Estimates, from a fitted model

# ML-estimated index of refraction; ML-estimated energy of formation [eV/atom]
NaSeF<sub>5</sub> 1.4, -2.12
Sr<sub>2</sub>Co<sub>3</sub>As<sub>4</sub>H<sub>2</sub>S<sub>16</sub> 2.5, -0.58
iodine(I) fluoride 2.1, -0.87
K<sub>2</sub>Pd<sub>3</sub>Zn<sub>2</sub>F<sub>12</sub> 1.6, -2.22
RbTi<sub>2</sub>Te<sub>2</sub>PS<sub>5</sub> 2.7, -1.00
K2Y2B2SeO10 1.7, -2.69
Ge0.78Sn0.22O2 2.0, -1.96
Rb<sub>3</sub>Er<sub>2</sub>Br<sub>9</sub> 1.7, -2.15
LiAlSi3O8 1.5, -3.17
SbI<sub>3</sub>O<sub>9</sub> 2.1, -0.56
ReNi0.06Cl3.94 2.3, -0.77
SrCuP3O2N5 2.0, -1.22
Tl<sub>2</sub>Mn<sub>2</sub>(SeO<sub>4</sub>)<sub>3</sub> 1.9, -1.17
monoclinic SeIF<sub>3</sub> [P2<sub>1</sub>/c] 1.8, -1.28
Na<sub>0.75</sub>Cs<sub>0.25</sub>BrO<sub>3</sub> 1.6, -0.72
Mg<sub>4</sub>Te<sub>5</sub>O<sub>17</sub> 1.9, -1.80